Machine-learning estimates for materials that may not exist:

According to ML-r2SCAN meta-GGA, Pd5Sn7 (space group C2) has a plasma energy ħω_p of 4.2 eV.

At the ML-r2SCAN meta-GGA level, CaPdTe (space group P63mc) shows a plasma energy ħω_p of 0.7 eV.